However they are worded, all statements below give machine-learned estimates of the named method's results, not calculations or measurements. Some random noise has been added.

For the vacancy-tungsten pair (V_Ge–W_i) in zinc-blende Si0.5Ge0.5 (alloy in an ordered configuration), the surrogate HSE06 hybrid DFT binding energy (positive if they attract) (between neutral defects) is 2.6 eV.
Going by surrogate HSE06 hybrid DFT, the full dissociation energy (cost of separating the cluster into a vacancy and individual dopants, all neutral) for the B2In2V cluster in Si should be 4.6 eV.
As for La on Ge's site next to Ta on Ge's site in diamond-cubic Ge (Fd-3m), the binding energy (positive if they attract) (between neutral defects) with surrogate HSE06 hybrid DFT comes out at 2.9 eV.
Our surrogate HSE06 hybrid DFT estimate of the binding energy (positive if they attract) (between neutral defects) for Ag on Si's site next to Hf on Si's site in diamond cubic Si (Fd-3m) is about 1.2 eV.
In the case of Al_i–Au_i in zinc blende Si0.5Ge0.5 (F-43m, an ordered alloy), the binding energy (positive if they attract) (between neutral defects) from surrogate HSE06 hybrid DFT is 1.52 eV.
Q: What is the surrogate HSE06 hybrid DFT interstitial trapping energy for an interstitial O atom bound to a vacant site bordered by four Zn in substitutional positions in diamond-cubic germanium (Fd-3m) (remark: all defects neutral)? A: 2.92 eV.
Based on surrogate HSE06 hybrid DFT, the binding energy of the complex for neutral pair from neutral constituents (positive means attraction) for the (Alᵢ + Li_Ge) complex in diamond-cubic Ge is estimated at 4.22 eV.
Surrogate HSE06 hybrid DFT | C on Si's site next to Sb on Si's site in zinc-blende SiGe (F-43m, an ordered alloy) | binding energy of the complex for neutral defects (isolated defects minus complex) | about 0.30 eV
For the interstitial binding energy (relative to the existing neutral cluster and a distant neutral interstitial, positive if bound) for B at an interstitial site bound to a vacancy decorated with four Ga on adjacent substitutional sites in silicon-I, the surrogate HSE06 hybrid DFT value is 4.1 eV.
Within surrogate HSE06 hybrid DFT, the pair binding energy (positive means attraction) for neutral defects for Bi on Si's site next to O on Si's site in zinc-blende SiGe (F-43m, an ordered alloy) comes to about 0.5 eV.
Applied to the complex formed when the Ag interstitial joins a vacancy with one In on neighbouring lattice sites in α-Ge (remark: all defects neutral), surrogate HSE06 hybrid DFT gives the stepwise interstitial binding energy as 2.55 eV.
In the surrogate HSE06 hybrid DFT description of Ge containing the Pt_i defect attached to the vacancy-centred Be2V cluster, the incremental binding energy (separate cluster and interstitial minus the combined complex, all neutral) is 4.1 eV.
Result for Sb at a substitutional site adjacent to Si at a substitutional site (SbGe–SiGe) in diamond-cubic Ge, surrogate HSE06 hybrid DFT level, association energy (neutral defects, > 0 is attractive): -0.1 eV.
Method: surrogate HSE06 hybrid DFT; property: binding energy for neutral pair from neutral constituents (positive means attraction); structure: a substitutional Pd impurity paired with a substitutional P impurity in Si; value: 1.8 eV.
Entry for the Cr_{Si}–Zn_{Si} pair in zincblende Si0.5Ge0.5 (alloy with ordered site occupancy): surrogate HSE06 hybrid DFT binding energy for neutral defects (isolated defects minus complex) = about 0.3 eV.
We consider a defect pair of ruthenium on a lattice site and sodium on a lattice site in silicon (Si), for which the surrogate HSE06 hybrid DFT pairing energy for neutral defects (> 0 is attractive) is 1.84 eV.
Result for substitutional cobalt paired with substitutional tellurium in Ge (germanium), surrogate HSE06 hybrid DFT level, E_bind (neutral pair from neutral constituents, energy released on pairing): 1.8 eV.
